Surrogate-model predictions

Calculations on HgPo(110) deposited on ScSi(111) with ML-r²SCAN+rVV10 yield a work of separation W_sep of 1.59 J/m2.

Calculations on TiH2(101) deposited on SrCaSn(100) with ML-r²SCAN+rVV10 (remark: this method failed a lab check: work of separation) yield a work of separation W_sep of 0.85 J/m2.

Calculations on K(100) deposited on Cu2ZnSnS4(001) with ML-r²SCAN+rVV10 (remark: this method failed a lab check: work of separation) yield a work of separation W_sep of 1.89 J/m2.

Calculations on Fm-3m Al(111) on Pm-3m TbHg(111) with ML-r²SCAN+rVV10 yield a work of separation W_sep of 2.1 J/m2.

Calculations on CuZn(110) on Ta2C(01−11) (anti-CdI2 structure) with ML-r²SCAN+rVV10 (remark: this method has passed no lab check, and failed one on pairs that react) yield a work of separation W_sep of 3.05 J/m2.

With ML-r²SCAN+rVV10, we obtain for CoB(110) deposited on HoTe(100) a work of separation W_sep of 2.3 J/m2.

Calculations on LaNbO4(22-1) deposited on TlInSe2(100) with ML-r²SCAN+rVV10 yield a work of separation W_sep of 0.75 J/m2.

With ML-r²SCAN+rVV10, we obtain for TiC(100) deposited on BaMg2P2(10-11) (remark: this method failed a lab check: work of separation) a work of separation W_sep of 0.71 J/m2.

Calculations on NbRh3(100) deposited on SrGa4(112) with ML-r²SCAN+rVV10 yield a work of separation W_sep of 3.63 J/m2.

Calculations on P6/mmm AlB2(10-11) on Pm-3m KZnF3(110) with ML-r²SCAN+rVV10 (remark: this method failed a lab check: work of separation) yield a work of separation W_sep of 1.18 J/m2.

With ML-r²SCAN+rVV10, we obtain for Ti(0001) deposited on PtCoO2(11-20) a work of separation W_sep of 5.16 J/m2.

Calculations on AlP(111)A deposited on GaAs(111)B with ML-r²SCAN+rVV10 yield a work of separation W_sep of 2.7 J/m2.